Estimated by a model fitted to DFT

With surrogate r2SCAN+rVV10, we obtain for Ba2MgWO6(110) [Fm-3m] grown on LiCoO2(10-14) [R-3m] a work of separation of 1.06 J/m².
With surrogate r2SCAN+rVV10, we obtain for Co2Si(100) [Pnma] grown on Ni5Ge3(110) [C2] a work of separation of 4.29 J/m².
Calculations on R3c Ag3AsSe3(11-20) on P63/mmc WSe2(0001) with surrogate r2SCAN+rVV10 yield a work of separation of 0.3 J/m².
With surrogate r2SCAN+rVV10, we obtain for Rh2S3(100) [Pbcn] grown on BaO2(001) [I4/mmm] a work of separation of 0.55 J/m².